Surrogate-model predictions for real and hypothetical materials

ZnO(100) [Fm-3m] covered by Mg(0001) [P63/mmc] | ML-r2SCAN+rVV10 (remark: this method failed a lab check) | work of separation 1.35 J/m²
Al4As6O21 (P-62c) | ML-DFT-r2SCAN | shear modulus 36.2 GPa
C49-TiSi2 deposited on InAlP2(001) | ML-DFT-r2SCAN | interface energy 0.50 J/m²
film of Cu(111) on V-terminated cubic perovskite-type SrVO3(001) | ML-r2SCAN+rVV10 (remark: this method failed a lab check) | work of separation 1.23 J/m²